ML-r2SCAN predicts that Be3Sb/a-SiO2 (remark: a learned potential made the glass; this method failed a lab check) has a metal gate effective work function of 3.9 eV.

ML-r2SCAN gives amorphous La65N35 at 2.301 g/cm³ (remark: a learned potential made the glass) a static relative permittivity of 20.

ML-r2SCAN gives the (010) facet of Y2Pt3 (space group Cmcm, No. 63) a *H2O adsorption energy ΔE from r2SCAN of -0.9 eV.

ML-r2SCAN+U predicts that Fr6ZrSc3CoF21 (space group Fm-3m) has an incompressibility of 43 GPa.

ML-r2SCAN with HSE06 band edges gives interstitial Sn (Sn_i) in Ti7SnO16 (space group P21/m, No. 11) (remark: further charges may be stable) an ε(0/-) − E_v of 3.5 eV.

ML-r2SCAN gives Bi6RuCu (space group I4/mmm) a formation energy of 0.1 eV atom⁻¹.

ML-r2SCAN+U predicts that Cu2CaTi2Ta2O12 (space group Pnnn, No. 48) has an elastic shear modulus of 112 GPa.

ML-r2SCAN predicts that MgPdPt4As (space group P4/mmm, No. 123) has an ω_p of 4.7 eV.

ML-r2SCAN gives the (11-21) facet of RhCa (space group P-62m, No. 189) a workfunction of 3.0 eV.

ML-r2SCAN gives a neutral Zr vacancy in ZrAgGe (space group F-43m) (Zr-rich) an energy of formation of 0.0 eV.

ML-r2SCAN gives the (120) facet of wurtz-stannite Cu2CdSiS4 (from the bulk band edges) an IP of 5.1 eV.

ML-r2SCAN+rVV10 gives the (101) surface of Tl2MoSe4 (space group I-42m) (from the bulk band edges) an IP of 5.3 eV.

ML-r2SCAN gives Al0.56Ba0.44OxNy glass (N/(N+O) = 0.22) (remark: a learned potential made the glass) a static relative permittivity of 13.

ML-r2SCAN+rVV10 predicts that Pd(001) on Al-ended Ti2AlN(0001) (211 MAX structure) (remark: this method failed a lab check) has a work of separation W_sep of 4.9 J m-2.

ML-r2SCAN with HSE06 band edges predicts that Ba on K's site in Cs4K6P5N5O10 (space group Cmcm) (remark: further charges may be stable) has an ε(+/0) − E_v of 4.4 eV.

ML-r2SCAN gives Y3GaOS5 (space group I-42m, No. 121) a formation energy of -2.3 eV atom⁻¹.